Machine-learning estimates, not calculations

| Compound | Case | Theory | Long-range migration barrier [eV] |
|---|---|---|---|
| 3C-SiC | interstitially diffusing Cr [+2] | surrogate HSE06 | 3.39 |